Y₂MnS₅ (No. 62) by ML-r²SCAN -> hole eff. mass 0.87 m0
NaV(PO₄)F (No. 23) by ML-r2SCAN+U+rVV10 and HSE06 -> electronic dielectric constant 2.90
YSnTaO6 (P42nm), (100) surface, from the bulk band edges by ML-r²SCAN -> ionization potential (IP) 7.88 eV
yttrium monocarbide(010) (No. 8) by an ML model of the study of adsorption in HSE06+D4 (starting from r2SCAN's structures) -> hydrogen adsorption energy E_ads at the HSE06-D4 level -1.23 eV
BaZnF₄(110) [Cmc2₁]/Bi₁₂GeO₂₀(110) [I23] heterojunction by ML-r2SCAN+rVV10 with HSE06 band edges -> Ev(BaZnF₄) - Ev(Bi₁₂GeO₂₀) -2.00 eV
amorphous Co47Mo29Si24 by ML-r²SCAN (remark: a learned potential made the glass) -> ρ 8.39 g cm⁻³
film of Ga₂O₃(01-12) [R-3c] on La₂O₂S(0001) [P-3m1] by ML-r2SCAN+rVV10 (remark: this method failed a lab check) -> work of separation per unit area 1.50 J m-2
Li₅MgSbTe₂ (No. 156) by ML-r2SCAN+rVV10 -> electron band mass 0.41 m0
film of GeO₂(10-10) [P3₁21] on Cu₃TaSe₄(110) [P-43m] by ML-r2SCAN+rVV10 (remark: this method failed a lab check) -> work of separation per unit area 1.06 J m-2
ScAl₃N₄ (No. 8), Mn substitutional on Sc by ML-HSE (remark: further charges may be stable) -> (+/0) donor level above the valence band 1.62 eV
Ca₂SrMoO₆ (No. 14) by ML-HSE -> formation enthalpy -2.66 eV/atom
NbAl (No. 129) by ML-r2SCAN+rVV10 -> modulus of rigidity 73 GPa
film of Ga₂AsP(100) [P-4m2] [zincblende (110)] on Si(100) [Fd-3m] by ML-r2SCAN+rVV10 (remark: this method failed a lab check) -> work of separation per unit area 1.77 J m-2
Cr(OH)I₂ (No. 70) by ML-r2SCAN+U -> estimated Eg 1.38 eV
non-crystalline In₂O₃-ZnO-HfO₂ (23.1 mol% ZnO and 11.6 mol% HfO₂, balance In₂O₃) by ML-r2SCAN+rVV10 (remark: a learned potential made the glass) -> ρ 6.99 g cm⁻³
Zn(0001) deposited on YVO₄(100) by ML-r2SCAN+rVV10 with HSE06 band edges -> electron injection barrier 0.29 eV
Ac₃Sb₂W₄S₃ (No. 11) by ML-HSE -> estimated Eg 0.00 eV
film of V₂O₅(001) [P2₁/m] on InP(110) [F-43m] by ML-r2SCAN+rVV10 (remark: this method failed a lab check) -> work of separation per unit area 0.70 J m-2
CZSiS (No. 121), Mn substitutional on Zn, defect formation energy minimized over growth conditions by ML-r2SCAN+rVV10 with HSE06 band edges (remark: further charges may be stable) -> ΔHf (EF = E_VBM + Eg/2) -0.13 eV
ScNiZn (No. 63) by ML-r²SCAN -> bulk resistivity at room temperature 16.5 μΩ cm
LaAlCu3Si (P1), (011) surface by ML-RPBE -> Ead of Cl using RPBE -2.02 eV
La₃Gd₂Ta₃O₁₅ (No. 11), Ta-on-La antisite, defect formation energy minimized over growth conditions by ML-r2SCAN with HSE06 band edges (remark: further charges may be stable) -> ΔHf (EF = E_VBM + Eg/2) -1.15 eV
Zr₆Pd₇Co₁₆(211) (No. 225) by ML-r²SCAN -> surface energy σ 2.22 J m-2
TcFeSi (No. 156) by ML-r2SCAN+rVV10 -> estimated Eg 0.00 eV
In₇GaSb₈ (No. 216), Ga–In antisite pair, charge: 0 by ML-r2SCAN+rVV10 -> swap energy ΔE_swap for two nearby atoms -0.15 eV
tin monocarbide (No. 166) by ML-r²SCAN -> plasma energy ħω_p (r2SCAN) 4.87 eV
Na₂Ti₃Al₄O₁₃ (No. 20) by ML-G0W0 with spin-orbit coupling -> estimated Eg 6.34 eV
film of ThO₂(111) [Fm-3m] on CaSc₂O₄(100) [Pnma] by ML-r2SCAN+rVV10 (remark: this method failed a lab check) -> work of separation per unit area 1.00 J m-2
AgIn₅Sn(001) (No. 15) by ML-r²SCAN -> work function 4.07 eV
HfNb₄O (No. 12) by ML-r²SCAN -> K0 184 GPa
Lu2La3Co (Immm) by ML-r²SCAN -> plasma frequency 2.68 eV
non-crystalline ZrO₂-Nb₂O₅-La₂O₃ (molar ratio 63.9:30.6:5.4) by ML-r2SCAN+rVV10 (remark: a learned potential made the glass) -> Young's modulus E 102 GPa